# Neural-network predictions for known or invented materials

[ML-r²SCAN] Ga5Ir2Y in Immm, orthorhombic: cohesive energy with SOC = 4.4 eV per atom
[ML-r2SCAN+rVV10] Bi3Ca2Zn2 in C2/m, monoclinic: cohesive energy with SOC = 2.5 eV per atom